These calculated values have been blurred a little, so none is exact.

For a system consisting of Nb on Ti's site next to Y on Ti's site in anatase TiO2 (I41/amd), the approximate HSE06 binding energy E_b (neutral pair from neutral constituents, positive = bound) is 3.1 eV.
For reference, the approximate HSE06 binding energy E_b (neutral pair from neutral constituents, positive = bound) for Ge on a lattice site complexed with a C self-interstitial in carbon (#227) is about 0.9 eV.
Modelling a Mg substitutional on Si complexed with a N vacancy in β-trisilicon tetranitride (#176) with approximate HSE06, one finds that the binding energy E_b (neutral pair from neutral constituents, positive = bound) is 5.4 eV.
Applied to a F substitutional on O complexed with a Sc substitutional on Hf in hafnium(IV) oxide (#29), approximate HSE06 gives the binding energy E_b (neutral pair from neutral constituents, positive = bound) as about 5.08 eV.
Approximate HSE06 puts the binding energy E_b (neutral pair from neutral constituents, positive = bound) for S on a lattice site complexed with Te on a lattice site in diamond cubic elemental silicon (#227) at about 1.7 eV.
Within the approximate HSE06 approximation, the binding energy E_b (neutral pair from neutral constituents, positive = bound) for a Zn substitutional on Cu complexed with a H interstitial defect in cuprite red copper oxide takes the value 1.01 eV.
For reference, the approximate HSE06 binding energy E_b (neutral pair from neutral constituents, positive = bound) for an Al substitutional on Hf complexed with a N substitutional on O in ferroelectric orthorhombic hafnium(IV) oxide is about 1.8 eV.
Our approximate HSE06 estimate of the binding energy E_b (neutral pair from neutral constituents, positive = bound) for a Zn substitutional on In complexed with a F interstitial defect in bixbyite diindium trioxide (#206) (remark: Zn_In–F_i(0) can rearrange into a lower defect; the host may rearrange around Zn_In–F_i(0); Zn_In–F_i can rearrange into a lower defect; F_i can rearrange into a lower defect) is about 0.3 eV.
Entry for a Cl substitutional on S complexed with a Cl substitutional on S in zinc-blende ZnS (remark: the host may rearrange around Cl_S–Cl_S(0)): approximate HSE06 binding energy E_b (neutral pair from neutral constituents, positive = bound) = 0.72 eV.
For a boron–nitrogen divacancy in h-boron nitride (remark: v_B can rearrange into a lower defect), approximate HSE06 gives the binding energy E_b (neutral pair from neutral constituents, positive = bound) as 6.13 eV.
In the case of a Mg substitutional on In complexed with a Se substitutional on P in zinc-blende indium monophosphide, the binding energy E_b (neutral pair from neutral constituents, positive = bound) from approximate HSE06 is about 1.9 eV.
The approximate HSE06 result for the binding energy E_b (neutral pair from neutral constituents, positive = bound) of a C substitutional on O complexed with a W substitutional on Hf in monoclinic hafnium(IV) oxide (#14) (remark: C_O–W_Hf can rearrange into a lower defect) is 3.92 eV.
Next is an O substitutional on S complexed with a Ti substitutional on Mo in molybdenite (moly disulfide) (#194), where approximate HSE06 puts the binding energy E_b (neutral pair from neutral constituents, positive = bound) at 0.34 eV.
